Machine-learning estimates for known or invented materials (not simulated directly).

| Formula | Functional | Remark | Result |
|---|---|---|---|
| amorphous Al61Mg31Ti8 oxide | ML-r2SCAN | a learned potential made the glass | formation energy -3.06 eV atom⁻¹ |
| GaAs₀.₆₂₅P₀.₃₇₅/In₀.₈₇₅Ga₀.₁₂₅As₀.₁₂₅P₀.₈₇₅ (substrate: In₀.₆₂₅Al₀.₃₇₅P(001)) | ML-HSE06+SOC | this method failed a lab check | electron barrier from GaAs₀.₆₂₅P₀.₃₇₅ into In₀.₈₇₅Ga₀.₁₂₅As₀.₁₂₅P₀.₈₇₅ -0.29 eV |